Q: What does ML-DFT-r2SCAN give for Ni2TiGa (Fm-3m)?
A: The Drude plasma frequency is 4.1 eV.